AlRh2B2 (Cmmm, #65) / ML-r2SCAN / plasma frequency: 5.1 eV
SiGe3 with a NbYO4 overlayer / ML-r2SCAN with hybrid band edges (remark: a learned potential made the glass; this method failed a lab check) / electron barrier: 1.3 eV
CaV2ZnW2O13 (C2/c), at 300 K / ML-r2SCAN / isotopically pure lattice thermal conductivity: 1.6 W/(m K)
Ru2H6TeSBr4 (P-1, #2) / ML-r2SCAN+rVV10 / electron effective mass: 1.7 electron masses
MgCdSe2 (P3m1), Cd on Se's site / ML-HSE06 (remark: further charges may be stable) / transition level above valence band (+1/0): 1.8 eV
Pm-3n Mo3Si(100) on I41/amd BaCu2O2(100) / ML-r2SCAN+rVV10 with HSE06 band edges (remark: this method failed a lab check) / electron barrier: 0.8 eV
Pd7Ca3C2 (R-3m, #166) / ML-r2SCAN / plasma frequency: 2.5 eV
ScAcO3 (R-3c, #167) / ML-HSE06 / predicted band gap: 5.8 eV
RuTiMgSi (F-43m, #216) / ML-r2SCAN / mean lattice thermal conductivity with one isotope of each element at 300 K by the Boltzmann equation in r2SCAN: 10 W/(m K)
Hf5O6 (P2/c, #13) / ML-r2SCAN+rVV10 / predicted band gap: 0.0 eV
ZrBi2CaS6 (P-3m1, #164), neutral V_Ca center, Ca-rich / ML-r2SCAN / formation energy: 6.7 eV
non-crystalline SiBN (atomic ratio Si:B:N = 17:55:28, ρ = 2.611 g/cm³) / ML-r2SCAN (remark: a learned potential made the glass) / static dielectric constant: 14
Ni3Ge (Pm-3m, #221), Ni vacancy (V_Ni) diffusion, path: the easiest / ML-r2SCAN on a learned potential's paths / migration barrier: 1.1 eV
RbCe2Ga2P3O15 (R-3c) / ML-r2SCAN / bulk modulus: 116 GPa
SiO2 with a Ta3Bi overlayer / ML-r2SCAN (remark: a learned potential made the glass; this method failed a lab check) / effective work function: 4.2 eV
interface of YScO3 with KTa0.5Sb0.5O3 on a (001) SrTiO3 substrate / an ML model of a dielectric-dependent hybrid with spin–orbit coupling (remark: this method failed a lab check) / electron barrier from the first layer into the second: -1.8 eV
non-crystalline Ta-Al-Zr-O-N (cation ratio Ta:Al:Zr = 69:20:11, N/(N+O) = 0.26) / ML-r2SCAN with HSE06's shift (remark: a learned potential made the glass; this method failed a lab check) / predicted Tauc gap: 3.6 eV
ThOTe (P63/mmc, #194) / ML-r2SCAN+D4 / bulk modulus: 78 GPa
Pd5B2 on CdZnTe2(110) / ML-r2SCAN with HSE06 band edges (remark: this method failed a lab check) / electron barrier: 0.6 eV
interface of PbHfO3 with NaNbO3 on a (001) CaTiO3 substrate / an ML model of a dielectric-dependent hybrid with spin–orbit coupling (remark: this method failed a lab check) / electron barrier from the first layer into the second: -0.5 eV
Sc3CsO5 (Pmmm, #47) / ML-r2SCAN0 (remark: without LO-TO splitting) / highest zone-center phonon: 754 cm⁻¹
Mn (Pm-3n, #223), dilute-limit Pd incorporation / ML-r2SCAN / heat of solution from its element: -0.7 eV
InIBr4 (C2/c, #15) / ML-HSE06 / predicted band gap: 2.9 eV
Al3ScO6 (Ibam, #72), V_O center / ML-HSE06 (remark: further charges may be stable) / transition level above valence band (0/-1): 5.8 eV